Crystal  Symmetry  Functional  Predicted energy difference ΔE (absorption onset minus band gap) [eV]
PaLi2S3  C2/m, #12  ML-r2SCAN+rVV10 shifted to the HSE06 gap  0.035
ZrAsO4  I41md  ML-r2SCAN shifted to the HSE06 gap  0.397
As(HF2)F4  C2/m  ML-r2SCAN+rVV10 shifted to the HSE06 gap  0.358
TlK2B12H12Br  P-1, #2  ML-r2SCAN shifted to the HSE06 gap  0.110
AlH2SBr3  Pmn21, #31  ML-r2SCAN+rVV10 shifted to the HSE06 gap  0.171
Ba3Sr2BeRe2O13  P21  ML-r2SCAN+rVV10 shifted to the HSE06 gap  0.176
V2O3H3Cl  Pnma, #62  ML-r2SCAN shifted to the HSE06 gap  0.065
Cu3La6Sr2SiO16  C2/m, #12  ML-r2SCAN shifted to the HSE06 gap  0.236
LiAgMn2O6  P21/c  ML-r2SCAN+U shifted to the HSE06 gap  0.079
Rb24H48Ir7Rh  Cccm, #66  ML-r2SCAN shifted to the HSE06 gap  0.199
TlLa3Na2H6Br24  P-1, #2  ML-r2SCAN+rVV10 shifted to the HSE06 gap  0.087
Cr3AlMn2O8  R-3m, #166  ML-r2SCAN shifted to the HSE06 gap  0.192